Properties predicted by machine learning for known or invented materials:

[ML-r2SCAN+rVV10 with HSE06 band edges] rhombohedral CsErS₂ [R-3m, #166], Cs-on-Er antisite (CsEr), at the allowed chemical potentials that minimize its formation energy (remark: further charges may be stable): defect formation energy at mid-gap = 2.30 eV
[ML-r2SCAN with HSE06 band edges] rhombohedral MgSiO₃ [R-3, #148], interstitial Si (Siᵢ), at the allowed chemical potentials that minimize its formation energy (remark: further charges may be stable): defect formation energy at mid-gap = 5.68 eV
[ML-r2SCAN+rVV10 with HSE06 band edges] CdTe [F-43m], F on Te's site, in the growth that favours it most (remark: further charges may be stable): defect formation energy at mid-gap = 1.33 eV
[ML-r2SCAN with HSE06 band edges] trigonal Y₂O₂S [P-3m1, #164], Mn-on-O substitution (MnO), at the allowed chemical potentials that minimize its formation energy (remark: further charges may be stable): defect formation energy at mid-gap = 2.08 eV
[ML-r2SCAN with HSE06 band edges] orthorhombic Ba₅PtAs₂O [Cmc2₁, #36], interstitial As (Asᵢ), at the allowed chemical potentials that minimize its formation energy (remark: further charges may be stable): defect formation energy at mid-gap = 1.03 eV
[an ML model of the study of a defect (r2SCAN+rVV10, against HSE06's band edges)] rhombohedral As₂Te₂O [R-3m, #166], Cu in an interstitial position (Cuᵢ) (remark: further charges may be stable): mid-gap defect formation energy in the most favourable chemical-potential limit = 0.93 eV
[an ML model of the study of a defect (r2SCAN, against HSE06's band edges)] InSc3O6 [P-1], interstitial Sc (remark: further charges may be stable): mid-gap defect formation energy in the most favourable chemical-potential limit = 3.10 eV
[ML-r2SCAN+rVV10 with HSE06 band edges] chalcopyrite AgGaTe₂, Mg-on-Ga substitution (MgGa), at the allowed chemical potentials that minimize its formation energy (remark: further charges may be stable): defect formation energy at mid-gap = 0.15 eV